According to ML-PBE0, orthorhombic CaCu2O3 [Immm] has a static dielectric constant of 14.1.
At the ML-r²SCAN level, the LaIr2/Ga2AsP(001) contact shows an interface energy of 0.06 J/m².
At the ML-r²SCAN level, orthorhombic TiVB4 [Immm] shows a plasma frequency of 5.25 eV.
At the ML-r²SCAN level, the (11-20) face of trigonal AgVO2F2 [P312] shows a surface energy of 0.29 J/m2.
According to ML-r2SCAN with HSE06 band edges, the PdSb/6H-SiC(000-1) contact (remark: this method failed a lab check) has an electron barrier of 1.11 eV.
According to ML-r2SCAN+rVV10 with HSE06 band edges, an Au(110) contact to As2Te3(100) (remark: this method failed a lab check) has an electron barrier of 0.14 eV.
According to ML-r2SCAN+rVV10 with HSE06 band edges, Pm-3m KMgH3(100) on Pnma BaI2(001) has a valence offset (film less substrate) of 0.78 eV.
According to ML-r2SCAN+U, monoclinic LiMnInF6 [Cc] has an electron effective mass of 0.61 m_e.